La2O3(0001) (A-type sesquioxide structure)–Al3Sc(111) interface; ML-r2SCAN+rVV10 (remark: this method failed a lab check); work of separation W_sep: 1.08 J m-2